Machine-learning estimates, not calculations

formula & symmetry & system & method & remark & result \\
\hline
SiC & P63mc & Ba substituting Si and migrating via a Si vacancy with charge +2, 4H & surrogate HSE06 & - & energy barrier for diffusion (excluding formation) 5.33 eV \\
rhombohedral LaAlO3 & - & complex of B at an Al site and W on the La site & ML-HSE06 & - & neutral-state association energy 0.27 eV \\
InGaZnO4 & P2/m & H in interstitial configuration in the -1 charge state, ordered crystalline & surrogate HSE06 & - & long-range migration barrier 0.9 eV \\
monoclinic HfO2 & P21/c & complex of the O vacancy and one Li atom in an interstitial position at nearest-neighbour separation & ML-HSE06 & - & fixed-charge binding energy for v_O(+2) + Li_i(+1) → v_O–Li_i(+3) -0.17 eV \\
α-Al2O3 & - & As occupying one O site immediately neighbouring N at a site normally held by O & surrogate HSE06 & - & binding energy (positive if they attract) (As_O(-1) + N_O(-1) → As_O–N_O(-2)) -0.3 eV \\
β-Si3N4 & P63/m & K on Si's site next to Si on N's site & surrogate HSE06 & - & binding energy of the +1 complex 5.47 eV \\
β-Ga2O3 & - & Al on interstitial sites in charge state +1 & ML-r2SCAN & - & diffusion barrier 1.29 eV \\
Hf0.5Zr0.5O2 in hafnia's polar orthorhombic form, with Hf and Zr in alternate (001) planes & - & Ta occupying one Zr site in the first coordination shell of substitutional Mg on the Hf site & ML-predicted HSE06 & - & binding energy with the Fermi level at mid-gap 0.48 eV \\
germanium & - & complex of Sb in place of one Ge atom and W replacing a Ge atom & ML-HSE06 & - & binding energy evaluated at the conduction band's bottom 0.38 eV \\
silicon & - & substitutional Be on the Si site as a nearest neighbour of one Cl atom in an interstitial position & surrogate HSE06 & - & binding energy (positive if they attract) (between neutral defects) 2.62 eV \\
wurtzite GaN & P63mc & Ta_Ga substitutional defect adjacent to Mn occupying one Ga site & ML-HSE06 & shallow levels aren't counted & transition level for +1/0 relative to the VBM 2.84 eV \\
TaC & Fm-3m & Ba on Ta moving with a neighbouring V_Ta, rock-salt & estimated r2SCAN & - & energy barrier for diffusion (excluding formation) 5.29 eV \\